Estimates for ideal, clean interfaces

ML-estimated r2SCAN+rVV10 predicts that the rhombohedral AlF3 (01-12)/cubic CsPbF3 (110) interface has a work of separation of 1.06 J/m². ML-estimated r2SCAN+rVV10 gives the face-centered cubic Pd (100)/monoclinic TiO (20-1) interface a work of separation of 3.7 J/m². ML-estimated r2SCAN+rVV10 gives the rutile-type IrO2 (101)/orthorhombic InPO4 (010) interface (remark: this method failed a lab check: work of separation) a work of separation of 0.93 J/m². ML-estimated r2SCAN+rVV10 predicts that the cubic BaMoO3 (100)/cubic MgAg (110) interface has a work of separation of 1.43 J/m². ML-estimated r2SCAN+rVV10 gives the orthorhombic CrB (111)/tetragonal NbP (001) interface a work of separation of 4.67 J/m². ML-estimated r2SCAN+rVV10 gives the cubic V3Si (110)/rutile-type IrO2 (100) interface a work of separation of 7.23 J/m². ML-estimated r2SCAN+rVV10 gives the hexagonal SrAg5 (0001)/orthorhombic Ca2SnO4 (010) interface (remark: this method failed a lab check: work of separation) a work of separation of 1.8 J/m². ML-estimated r2SCAN+rVV10 predicts that the fluorite-type PtIn2 (110)/hexagonal WC (10-10) interface has a work of separation of 2.46 J/m². ML-estimated r2SCAN+rVV10 predicts that the cubic NbN (100)/monoclinic Co2Al9 (001) interface has a work of separation of 2.24 J/m². ML-estimated r2SCAN+rVV10 predicts that the CsCl-type TbMg (110)/rutile-type IrO2 (101) interface has a work of separation of 5.32 J/m². ML-estimated r2SCAN+rVV10 predicts that Fm-3m Co2MnGe(110) on I4/mmm Sr2TiO4(001) (remark: this method failed a lab check: work of separation) has a work of separation of 1.3 J/m². ML-estimated r2SCAN+rVV10 predicts that the GaSe (0001) [P63/mmc]/tetragonal Rb2CaH4 (001) interface has a work of separation of 0.21 J/m². ML-estimated r2SCAN+rVV10 gives the rock-salt NiO (100)/orthorhombic SrSnO3 (010) interface a work of separation of 2.39 J/m². ML-estimated r2SCAN+rVV10 gives the cubic RuAl (100)/orthorhombic PrScO3 (001) interface (remark: this method failed a lab check: work of separation) a work of separation of 2.35 J/m². ML-estimated r2SCAN+rVV10 predicts that the face-centered cubic Pt (110)/orthorhombic SrGd2O4 (001) interface (remark: this method failed a lab check: work of separation) has a work of separation of 1.83 J/m². ML-estimated r2SCAN+rVV10 predicts that the hexagonal NbAu2 (10-10)/orthorhombic ThS2 (001) interface (remark: this method failed a lab check: work of separation) has a work of separation of 2.23 J/m². ML-estimated r2SCAN+rVV10 gives I4/mcm Fe2B(001) on Aea2 Si2CN4(100) (remark: this method failed a lab check: work of separation) a work of separation of 1.8 J/m². ML-estimated r2SCAN+rVV10 gives Pm-3m Ti3InN(100) on P-3m1 MgI2(0001) (remark: this method failed a lab check: work of separation) a work of separation of 0.3 J/m². ML-estimated r2SCAN+rVV10 gives Pm-3m NdHg(110) on Pnnm Ti2Se(110) a work of separation of 2.34 J/m². ML-estimated r2SCAN+rVV10 gives the tetragonal BaTe3 (100)/tetragonal Ga2Te5 (100) interface a work of separation of 0.38 J/m². ML-estimated r2SCAN+rVV10 predicts that the orthorhombic PtGe (001)/tetragonal BaSrTi2O6 (110) [perovskite (100)] interface (remark: this method failed a lab check: work of separation) has a work of separation of 1.25 J/m². ML-estimated r2SCAN+rVV10 gives the hexagonal Ti2AlC (0001)/cubic LaPb3 (111) interface a work of separation of 2.76 J/m². ML-estimated r2SCAN+rVV10 gives Cu3Au (111) bonded to TaN-terminated ε-Fe2N-structured Ta2N (11−21) (remark: this method has passed no lab check, and failed one on pairs that react) a work of separation of 3.21 J/m². ML-estimated r2SCAN+rVV10 gives the cubic Nb3Ge (110)/hexagonal MoP (10-11) interface a work of separation of 4.19 J/m².